Estimates from a network trained on simulations for real and hypothetical materials (not first-principles results).

Compound, Symmetry, System, Method, Surface energy [J/m2]
MgZr₇Zn₂Pd₅, No. 63, (110) surface plane, ML-DFT (LDA), 1.82